Surrogate-model predictions for real and hypothetical materials (not first-principles results):

crystal, symmetry, functional, modulus of rigidity [GPa]
Hf3Ti2N6, "C2/m, No. 12", ML-r2SCAN, 160
K2Ta3P6Pt, "P6222, No. 180", ML-r2SCAN, 40.0
ZrCrSe3, "R-3, No. 148", ML-r2SCAN+rVV10, 35.9
S12H8ZrN10, "P-1, No. 2", ML-r2SCAN+rVV10, 8.0